Machine-learning estimates for materials that may not exist.

At the ML-DFT-r2SCAN level, crystalline Mo₃YN₄ in contact with a-Al₂O₃, with 4.5 interfacial O atoms per nm² (remark: a learned potential made the glass) shows a unrelaxed work of separation of 3.5 J/m².

According to ML-r2SCAN+rVV10, P63/mcm Zr5Ge3(10-10) on R-3m Cs2O(10-14), fit 2 (remark: this method failed a lab check) has a work of separation of 1.5 J/m².

According to ML-DFT-r2SCAN, CoCr₄YSi₃ (R3m) has an estimated band gap of 0.0 eV.

According to ML-r2SCAN+rVV10 with HSE06 band edges, the rubidium sulfide (110) [Fm-3m]/tin sesquisulfide (001) [Pnma] interface has a valence offset (film less substrate) of -0.2 eV.